Properties predicted by machine learning for real and hypothetical materials (not first-principles results)

When CaIr$_2$P$_2$ in P3$_2$21, No. 154 is calculated with ML-r2SCAN, the maximum g$_{33}$ over all directions is 37 mV m/N.
When Y$_2$CrSO$_8$ in I4$_1$22, No. 98 is calculated with ML-r2SCAN+U and HSE06, the maximum g$_{33}$ over all directions is 7 mV m/N.
When GaNb3(PO4)6 in R3 is calculated with ML-r2SCAN, the maximum g$_{33}$ over all directions is 17 mV m/N.
When Sc$_7$AlP$_8$ in F$\bar{4}$3m, No. 216 is calculated with ML-r2SCAN+rVV10 and r2SCAN, the maximum g$_{33}$ over all directions is 15 mV m/N.
When HgSb$_2$ in Pna2$_1$, No. 33 is calculated with ML-r2SCAN, the maximum g$_{33}$ over all directions is 18 mV m/N.
When TiPoO$_4$ in Pnc2, No. 30 is calculated with ML-r2SCAN+U and HSE06, the maximum g$_{33}$ over all directions is 74 mV m/N.
We ran ML-r2SCAN on Cu$_3$TaSeS$_3$ in R3m, No. 160 and found that its maximum g$_{33}$ over all directions is 59 mV m/N.
We ran ML-r2SCAN+rVV10 and r2SCAN on Ag$_3$NbSe$_4$ in P$\bar{4}$3m, No. 215 and found that its maximum g$_{33}$ over all directions is 114 mV m/N.
When Ga2Se2Te in I41md is calculated with ML-r2SCAN+rVV10 and r2SCAN, the maximum g$_{33}$ over all directions is 24 mV m/N.
We ran ML-r2SCAN+rVV10 and r2SCAN on ZnIn$_3$AsTe$_4$ in P1, No. 1 and found that its maximum g$_{33}$ over all directions is 27 mV m/N.
When Ba$_9$Al$_7$Se$_3$S$_{16}$ in R32, No. 155 is calculated with ML-r2SCAN+rVV10 and r2SCAN, the maximum g$_{33}$ over all directions is 47 mV m/N.
When K$_2$TeSe$_2$ in Cmc2$_1$, No. 36 is calculated with ML-r2SCAN+rVV10 and r2SCAN, the maximum g$_{33}$ over all directions is 195 mV m/N.
We ran ML-r2SCAN on BaSrMo2Pd2O12 in P312 and found that its maximum g$_{33}$ over all directions is 19 mV m/N.
When BaW$_2$PoO$_9$ in P1, No. 1 is calculated with ML-r2SCAN, the maximum g$_{33}$ over all directions is 94 mV m/N.
When La$_5$AgS$_8$ in I$\bar{4}$, No. 82 is calculated with ML-r2SCAN, the maximum g$_{33}$ over all directions is 51 mV m/N.
We ran ML-r2SCAN on Nd$_3$AgSnSe$_7$ in P6$_3$, No. 173 and found that its maximum g$_{33}$ over all directions is 140 mV m/N.
We ran ML-r2SCAN on SrAg2GeSeS3 in P1 and found that its maximum g$_{33}$ over all directions is 73 mV m/N.
We ran ML-r2SCAN+rVV10 and r2SCAN on Ca$_2$MgSb$_2$ in Cmc2$_1$, No. 36 and found that its maximum g$_{33}$ over all directions is 218 mV m/N.
When ordered MnTe$_{0.8}$Se$_{0.2}$ in R3m, No. 160 is calculated with ML-r2SCAN+rVV10 and r2SCAN, the maximum g$_{33}$ over all directions is 35 mV m/N.
When SrAlGeH in P3m1 is calculated with ML-r2SCAN, the maximum g$_{33}$ over all directions is 49 mV m/N.
We ran ML-r2SCAN on NaTbCdSi$_2$Te$_5$ in P1, No. 1 and found that its maximum g$_{33}$ over all directions is 50 mV m/N.
When AgCd$_2$InS$_4$ in Cm, No. 8 is calculated with ML-r2SCAN, the maximum g$_{33}$ over all directions is 120 mV m/N.
When Pb$_3$Lu$_2$O$_6$ in R3m, No. 160 is calculated with ML-r2SCAN, the maximum g$_{33}$ over all directions is 72 mV m/N.
When Sr$_3$CaBe$_2$P$_4$ in Cc, No. 9 is calculated with ML-r2SCAN+rVV10 and r2SCAN, the maximum g$_{33}$ over all directions is 52 mV m/N.
When LaTiPaO$_6$ in C2, No. 5 is calculated with ML-r2SCAN, the maximum g$_{33}$ over all directions is 13 mV m/N.
When CaPrCrMoO$_6$ in Pc, No. 7 is calculated with ML-r2SCAN+U and HSE06, the maximum g$_{33}$ over all directions is 9 mV m/N.
When Cu$_2$CdSnTe$_4$ in I$\bar{4}$, No. 82 is calculated with ML-r2SCAN+rVV10 and r2SCAN, the maximum g$_{33}$ over all directions is 8 mV m/N.
When Sr(OH)Cl in P63mc is calculated with ML-r2SCAN+rVV10 and r2SCAN, the maximum g$_{33}$ over all directions is 210 mV m/N.
When TeOF$_2$ in P2$_1$, No. 4 is calculated with ML-r2SCAN+rVV10 and r2SCAN, the maximum g$_{33}$ over all directions is 263 mV m/N.
We ran ML-r2SCAN+rVV10 and r2SCAN on ZnBi$_2$Te$_4$ in I$\bar{4}$, No. 82 and found that its maximum g$_{33}$ over all directions is 61 mV m/N.
We ran ML-r2SCAN on Mg$_2$WO$_5$ in P$\bar{4}$2$_1$m, No. 113 and found that its maximum g$_{33}$ over all directions is 35 mV m/N.
When Ho(IO$_3$)$_3$ in P$\bar{4}$2$_1$c, No. 114 is calculated with ML-r2SCAN, the maximum g$_{33}$ over all directions is 122 mV m/N.